Rough figures, taken from calculations and perturbed at random

approximate HSE run on 3C-SiC, C-on-Si antisite paired with a vacancy on the Si sublattice (CSi–VSi) (remark: C_Si–v_Si can rearrange into a lower defect; v_Si can rearrange into a lower defect) finished: binding energy of the complex (positive = bound) for neutral defects = 0.13 eV
approximate HSE run on monoclinic Ga2O3, Ti atom occupying a Ga lattice site paired with a Zr atom occupying a Ga lattice site (TiGa–ZrGa) finished: binding energy of the complex (positive = bound) for Ti_Ga^0 + Zr_Ga^+1 ⇌ (Ti_Ga–Zr_Ga)^+1 = -0.04 eV